Estimates, from a fitted model

compound | ML-estimated band gap [eV]
Mg0.14Be0.86O, 9.4
Pna2₁ MgAgPS₄, 2.9
Tl2Ge(SbSe3)2, 1.1
GaKTe₂, 1.6
Li₀.₂₅K₀.₇₅NbGd₀.₀₀₇₆O₃, 3.4
P4/nmm LaBePO, 1.8
Zr₀.₄Ti₀.₆S₃, 1.3
Ba₄In₂Se₂S₅, 2.6
FeGa₂.₄₉Al₀.₅₁, 0.35
Pc SrAl₄Se₇, 3.5
NaSr₁₂DyTe₂Se₁₂, 3.0
Te(AuS)2, 1.0
La8Sb1.94B0.06S15, 2.2
K3Zn(NO2)5, 3.0
Cu₂PdO₄, 1.0
RbTi₂Fe₃O₆, 1.2
Pd₀.₃₇Zn₀.₆₃SeO₃, 2.8
Rb₆GdHg₃SI₁₃, 2.4
Zn2AsCl, 2.2
In₂HgO₄, 2.4
R-3m PtZnO₂, 1.3
RbLaSiS₄, 3.9
Cmmm Na₃GeB₁₉, 1.6
Mg₂MoCrO₇, 3.1
Hg₄As₂Br₃, 1.6
GeAlBO₄, 4.3
Ga1.1Cu1.09Se1.91, 1.6
Al0.6144In0.0256C0.13Ga0.23N, 4.6
Ca₂NiSb₄S₃O₈, 2.2
Nb3C6O6F11, 3.4
OsOF₂, 1.1
CsPO₂, 5.2